{"formula": "Ti2WPb6", "sg": "C2", "xc": "ML-r²SCAN", "estimated bandgap energy [eV]": 0.0}